Mn$_3$O$_{16}$Sr$_7$V$_3$ in #3, one strontium and one vanadium atom with their lattice sites swapped, charge: 0 by ML-r²SCAN+U → close anti-site pair energy 3.4 eV
BaO in #53, neutral O vacancy, O-rich limit by ML-r2SCAN meta-GGA → defect formation energy 6.0 eV